Task: estimate the ML-r2SCAN result for a neutral vacant tellurium site in Al2Te5 [Cmc2_1, No. 36].
Answer: change in total cell magnetization due to one vacancy 0.00 μ_B

Task: estimate the ML-r2SCAN result for La4TiSi2O9F6 [Cmcm, No. 63] (T/K = 300).
Answer: lattice thermal conductivity κ_l in the c direction 1.9 W m⁻¹ K⁻¹

Task: estimate the ML-r²SCAN+rVV10 result for orthorhombic Zr2Se(100) on an orthorhombic Zr3AlN(001) substrate.
Answer: V_CPD 0.1 eV

Q: What does ML-r2SCAN give for Y7Sc7Zn7In7TePd [F-43m]?
A: The total DOS at the Fermi energy is 0.51 per eV per atom.

Task: estimate the ML-r2SCAN result for YMn4Ge2Mo [I-42m, No. 121].
Answer: reflectance at 633 nm 52 %

Q: What does ML-r2SCAN give for Ti6Mo5Rh [C2/m, No. 12]?
A: The figure of merit ρλ along the optimal transport axis is 7 ×10⁻¹⁶ Ω m².

Task: estimate the ML-r²SCAN+rVV10 with HSE06 band edges result for the cubic SrS(100)/monoclinic Ga2O3(100) heterointerface, coincidence cell 2.
Answer: conduction band discontinuity ΔE_c (positive if higher in the film) 1.5 eV

Task: estimate the ML-r²SCAN+rVV10 result for α-Ti3AlC2(0001) on a cubic TaN(100) substrate, coincidence cell 2.
Answer: V_CPD 1.7 eV

Q: What does ML-r2SCAN give for PdRh2GaGe [I4mm, No. 107]?
A: The imaginary part of the dielectric function at 633 nm is 20.

Task: estimate the ML-r²SCAN+rVV10 result for BaCaZrSnO6 [P-1, No. 2].
Answer: volume per atom 14 Å³ per atom

Q: What does ML-r²SCAN+rVV10 give for cubic AlAs(110) on a rhombohedral YOF(01-12) substrate?
A: The interfacial dipole is 1.8 eV.

Q: What does ML-r²SCAN+rVV10 shifted to the HSE06 gap give for CaCl2F8 [I422, No. 97]?
A: The α_dir(589 nm) is 0 per μm.

Q: What does ML-r2SCAN give for MnZn2Se4 [Fd-3m, No. 227]?
A: The Poisson ratio is 0.38.

Task: estimate the ML-r2SCAN result for MoCo2In5 [Immm].
Answer: Poisson ratio 0.28

Q: What does ML-r²SCAN+rVV10 give for La6Ir2ZnTe3 [Pmm2, No. 25]?
A: The estimated energy gap including spin-orbit interaction is 0.0 eV.

Q: What does ML-r2SCAN give for TiRhB [Cmcm]?
A: The minimum unscreened plasma energy over polarizations is 2.3 eV.

Q: What does ML-r2SCAN give for Cs2BaPa2O7 [I4/mmm, No. 139]?
A: The sound velocity v_T (shear mode) is 2.2 km/s.

Task: estimate the ML-r²SCAN shifted to the HSE06 gap+SOC result for lead hydroxide bromide (Pb(OH)Br) [Pmn2_1, No. 31].
Answer: Abbe number (ν_d) 13

Task: estimate the ML-r²SCAN+rVV10 result for Y12SiSn2Ge3Te6 [C2/m, No. 12].
Answer: reflectance at 650 nm 38 %

Q: What does ML-r2SCAN give for RhSi2O(PO4)3 [P321, No. 150]?
A: The energy separation between the two lowest conduction bands is 0.0 eV.

Q: What does ML-r2SCAN give for CaGe7As12 [R-3, No. 148] (T/K = 300)?
A: The κ_lat is 0.9 W m⁻¹ K⁻¹.

Task: estimate the ML-r2SCAN result for TaAl5Fe2Co6 [P-1, No. 2].
Answer: single-crystal elastic constant C44 108 GPa

Task: estimate the ML-r2SCAN result for Ba2AmNbO6 [Fm-3m].
Answer: SOC-corrected formation energy -3.2 eV per atom

Q: What does ML-r²SCAN+rVV10 give for Mo(110) on an OsO2(101) (rutile structure) substrate?
A: The interfacial spacing d is 1.4 Å.